# ML estimates for materials that may not exist

## YPd2Ag2 in I4/mmm, #139
ML-r2SCAN meta-GGA results
unscreened plasma frequency: 4.92 eV

## Ba8ZnIn2 in C2/m
ML-r2SCAN meta-GGA results
unscreened plasma frequency: 1.30 eV

## Cu2MnW3(PO4)6 in P3m1, #156
ML-r2SCAN+U results
unscreened plasma frequency: 0.29 eV

## Y2Lu2FeC5Se in P-3m1, #164
ML-r2SCAN meta-GGA results
unscreened plasma frequency: 1.91 eV

## Ca4Cu3S5 in P6_3/mmc, #194
ML-r2SCAN+rVV10 results
unscreened plasma frequency: 2.08 eV

## Sr3Au4Sn7 in C2/m, #12
ML-r2SCAN meta-GGA results
unscreened plasma frequency: 3.67 eV

## FeNi15Ir4 in R-3c
ML-r2SCAN meta-GGA results
unscreened plasma frequency: 4.01 eV

## Sc2Nb4In3C3 in C2/c, #15
ML-r2SCAN meta-GGA results
unscreened plasma frequency: 2.54 eV

## La24GaPd2Rh15Au3 in I-4
ML-r2SCAN meta-GGA results
unscreened plasma frequency: 1.95 eV

## MgAuSb in R-3, #148
ML-r2SCAN+rVV10 results
unscreened plasma frequency: 2.02 eV

## Zr3Cu2Ga7 in R-3m, #166
ML-r2SCAN meta-GGA results
unscreened plasma frequency: 3.27 eV

## Ca2Ge6Al in I4/mmm, #139
ML-r2SCAN meta-GGA results
unscreened plasma frequency: 5.13 eV

## La10C4Se4NO in Cmcm, #63
ML-r2SCAN meta-GGA results
unscreened plasma frequency: 1.94 eV

## ZrTiZnW8 in Pmma
ML-r2SCAN meta-GGA results
unscreened plasma frequency: 4.23 eV

## Mn3Mo2 in P4/mmm, #123
ML-r2SCAN meta-GGA results
unscreened plasma frequency: 3.78 eV

## Sc2Ru5B4 in Pbam, #55
ML-r2SCAN meta-GGA results
unscreened plasma frequency: 2.65 eV

## La2HfIn in P6_3/mmc, #194
ML-r2SCAN, from the Fermi surface results
mean plasma frequency: 2.90 eV

## Mn3Fe5Co2Pt8 in P3m1
ML-r2SCAN meta-GGA results
unscreened plasma frequency: 4.52 eV

## ZrPd7Ga2 in I4/mmm, #139
ML-r2SCAN meta-GGA results
unscreened plasma frequency: 3.79 eV

## Cs2SrCu14P6 in I4/mmm, #139
ML-r2SCAN meta-GGA results
unscreened plasma frequency: 3.16 eV

## LaTaSi in Pnma, #62
ML-r2SCAN meta-GGA results
unscreened plasma frequency: 2.17 eV

## CaTi2AlSi2Pd11Pt12 in I-4m2, #119
ML-r2SCAN meta-GGA results
unscreened plasma frequency: 3.04 eV

## CaIn3Ga6Sn6Pd in R-3
ML-r2SCAN meta-GGA results
unscreened plasma frequency: 4.25 eV

## ZnTe2 in P-3m1, #164
ML-r2SCAN+rVV10 results
unscreened plasma frequency: 6.12 eV